Machine-learning estimates, not calculations

Task: estimate the estimated r²SCAN+rVV10 result for P63/mmc TiSe(10-10) on Fd-3m Lu2Ti2O7(110) (remark: this method failed a lab check: work of separation).
Answer: work of separation 0.84 J/m²

Q: What does estimated r²SCAN+rVV10 give for tin monoxide (001) covered by niobium ditelluride (201̄) (remark: this method failed a lab check: work of separation)?
A: The work of separation is 0.29 J/m².